# Surrogate-model predictions for possibly hypothetical materials (not first-principles results)

We ran ML-r²SCAN+U on Cs1 I10 Rb3 V2 [P2] and found that its mh* is 3.7 m_0. We ran ML-r²SCAN+U on Bi1 Cl1 Co2 O4 [P63mc] and found that its mh* is 4.0 m_0. We ran ML-r2SCAN on LaSb3S6 [Pc] and found that its mh* is 1.53 m_0. When Li1 O8 Ru1 V2 [R-3] is calculated with ML-r2SCAN, the mh* is 5.8 m_0. We ran ML-r2SCAN on Li7 P3 Se11 [P-1] and found that its mh* is 1.91 m_0. We ran ML-r2SCAN on Al1 Cs2 F6 Na1 [Fm-3m] and found that its mh* is 10.6 m_0. When Mg4 N4 Sn1 [P2/c] is calculated with ML-r2SCAN, the mh* is 2.20 m_0. When C14H17ClN2O3 [P-1] is calculated with ML-r²SCAN+rVV10, the mh* is 9.9 m_0.